Estimates for ideal, clean interfaces

[ML-r2SCAN+rVV10] nickel monosilicide (001) covered by tungsten carbide (10-10): work of separation (WoS) = 3.52 J/m2